Estimated by a model fitted to DFT

Within estimated HSE06, vacancy-mediated Ti_Cd (V_Cd partner) carrying total charge -2 in CdTe (zinc-blende) is found to have a migration enthalpy of 1.47 eV.